CaLaAl2 (Amm2) by ML-DFT (r2SCAN) → Drude plasma frequency 2.39 eV